Values estimated by a neural network for known or invented materials

ML-r²SCAN with HSE06 band edges run on TaSn₂ deposited on Si (111), with interfacial As (remark: this method failed a lab check) finished: n-type Schottky barrier = 0.47 eV
an ML model of a dielectric-dependent hybrid + SOC run on β-Al₀.₅In₀.₂₅Ga₁.₂₅O₃/β-Al₁.₂₅In₀.₂₅Ga₀.₅O₃ interface on a (001) β-AlIn₀.₂₅Ga₀.₇₅O₃ substrate (remark: this method failed a lab check) finished: conduction-band edge of β-Al₁.₂₅In₀.₂₅Ga₀.₅O₃ above that of β-Al₀.₅In₀.₂₅Ga₁.₂₅O₃ = 0.47 eV
ML-r²SCAN+rVV10 run on Pm3̄m SrZrO₃ (110) with a R3m NiS (022̄1) overlayer (remark: this method failed a lab check) finished: interface separation energy = 1.08 J m-2
ML-r²SCAN+rVV10 with HSE06 band edges run on monolayer phosphorene on Cu(100) (remark: this method failed a lab check) finished: n-type Schottky barrier = 0.42 eV
ML-r²SCAN+rVV10 run on Pnma LaFeO₃ (110) with a P3̄m1 Sc₂C (011̄1) overlayer (remark: this method failed a lab check) finished: interface separation energy = 2.72 J m-2
ML-r²SCAN+rVV10 with HSE06 band edges run on Fdd2 Y₃Ge₅ (010) on Fm3̄m PbS (100) (remark: this method failed a lab check) finished: n-type Schottky barrier = -0.23 eV
ML-r2SCAN meta-GGA run on CaRh3BAs (Cmcm) finished: ω_p = 2.97 eV
ML-r²SCAN with HSE06 band edges run on CuZnScS3 (R3m), S vacancy, in the growth that favours it most (remark: further charges may be stable) finished: formation energy for E_F in the middle of the band gap = 2.47 eV